Estimates for ideal, clean interfaces

LaCuO3(01-12)/Cr5B3(001) was studied in ML-r2SCAN+rVV10, where its work of separation equals 6.9 J/m².

Ta2N(10-10)/LiTl(110) was studied in ML-r2SCAN+rVV10, where its work of separation equals 2.3 J/m².

Within ML-r2SCAN+rVV10, TaO2(100)/Cs(111) is found to have a work of separation of 0.8 J/m².

Within ML-r2SCAN+rVV10, P63/mmc VP(10-10) on Pm-3m ErMg(110) is found to have a work of separation of 2.7 J/m².